a-SiN:H (60 at.% Si, 12 at.% N and 28 at.% H, mass density 1.885 g cm⁻³) by ML-DFT (r2SCAN) (remark: a learned potential made the glass) -> static relative permittivity 9.8
amorphous Sb28Hf14Se45S13 by ML-DFT (r2SCAN) (remark: a learned potential made the glass) -> static relative permittivity 24.2
a-Si–Zr–O–N (29.1 at.% Si, 9.2 at.% Zr, 32.1 at.% O and 29.6 at.% N) by ML-DFT (r2SCAN) (remark: a learned potential made the glass) -> static relative permittivity 9.9
amorphous Si70K25Li5 oxide by ML-DFT (r2SCAN) (remark: a learned potential made the glass) -> static relative permittivity 5.43
a-Nb–Ti–Al–O (17.7 at.% Nb, 9.6 at.% Ti, 3.7 at.% Al and 69 at.% O) by ML-DFT (r2SCAN) (remark: a learned potential made the glass) -> static relative permittivity 23.1
amorphous Si63Fe37 oxynitride with 83% N by ML-DFT (r2SCAN) (remark: a learned potential made the glass) -> static relative permittivity 10.9
a-SiC<sub>1.439</sub> (mass density 2.608 g cm⁻³) by ML-DFT (r2SCAN) (remark: a learned potential made the glass) -> static relative permittivity 12.5
a-W–La–O (17.2 at.% W, 12.5 at.% La and 70.3 at.% O) by ML-DFT (r2SCAN) (remark: a learned potential made the glass) -> static relative permittivity 14.2
amorphous C80La20 oxide by ML-DFT (r2SCAN) (remark: a learned potential made the glass) -> static relative permittivity 8.4
a-Ba–Zr–Ti–B–O (25 at.% Ba, 8.1 at.% Zr, 5.1 at.% Ti, 4.2 at.% B and 57.6 at.% O) by ML-DFT (r2SCAN) (remark: a learned potential made the glass) -> static relative permittivity 15.4
amorphous Si70Y30 oxynitride with 69% N by ML-DFT (r2SCAN) (remark: a learned potential made the glass) -> static relative permittivity 12.1
amorphous Ga19Si26S21Se34 by ML-DFT (r2SCAN) (remark: a learned potential made the glass) -> static relative permittivity 9.6
amorphous Zn45Hf19Si18W18 oxide by ML-DFT (r2SCAN) (remark: a learned potential made the glass) -> static relative permittivity 11.7
amorphous Al62Zr22Mo16 oxide by ML-DFT (r2SCAN) (remark: a learned potential made the glass) -> static relative permittivity 13.0
a-HfMoGeTe (atomic ratio Hf:Mo:Ge:Te = 20:9:42:29) by ML-DFT (r2SCAN) (remark: a learned potential made the glass) -> static relative permittivity 21.9
a-Zr–Al–Hf–O (23.7 at.% Zr, 9.4 at.% Al, 1.7 at.% Hf and 65.1 at.% O) by ML-DFT (r2SCAN) (remark: a learned potential made the glass) -> static relative permittivity 19.8
a-La–Hf–Ba–O (23.5 at.% La, 11.2 at.% Hf, 3.9 at.% Ba and 61.5 at.% O) by ML-DFT (r2SCAN) (remark: a learned potential made the glass) -> static relative permittivity 22.6
a-Zr–Hf–O–N (24.2 at.% Zr, 14.2 at.% Hf, 30.8 at.% O and 30.8 at.% N) by ML-DFT (r2SCAN) (remark: a learned potential made the glass) -> static relative permittivity 28.2
a-Sn–Si–W–O (13.2 at.% Sn, 9.5 at.% Si, 8 at.% W and 69.3 at.% O) by ML-DFT (r2SCAN) (remark: a learned potential made the glass) -> static relative permittivity 8.9
amorphous Hf59Al41 oxide by ML-DFT (r2SCAN) (remark: a learned potential made the glass) -> static relative permittivity 15.1
a-Hf–La–Si–O (21.4 at.% Hf, 10.2 at.% La, 3.5 at.% Si and 65 at.% O) by ML-DFT (r2SCAN) (remark: a learned potential made the glass) -> static relative permittivity 19.1
a-Nb–Al–O (26.5 at.% Nb, 2.9 at.% Al and 70.6 at.% O) by ML-DFT (r2SCAN) (remark: a learned potential made the glass) -> static relative permittivity 21.2
a-Si–Sn–Ta–B–O (11.8 at.% Si, 10.8 at.% Sn, 6.9 at.% Ta, 3.3 at.% B and 67.3 at.% O) by ML-DFT (r2SCAN) (remark: a learned potential made the glass) -> static relative permittivity 8.9
a-Si–Mg–O–N (33.1 at.% Si, 6.8 at.% Mg, 34.3 at.% O and 25.8 at.% N) by ML-DFT (r2SCAN) (remark: a learned potential made the glass) -> static relative permittivity 7.03